At the ML-r2SCAN+rVV10 level, amorphous Si60Al26Mn14 oxide (remark: a learned potential made the glass) shows an E_form of -2.90 eV/atom.
At the ML-r2SCAN level, 80Al2O3-20Ta2O5 glass (mol%) (remark: a learned potential made the glass) shows an E_form of -3.07 eV/atom.
According to ML-r2SCAN+U, AlVWO6 (P-31c) has a bulk modulus B0 of 224 GPa.
According to ML-r2SCAN, NaAlSi2O6(110) (C2/c) has an ionization potential of 7.62 eV.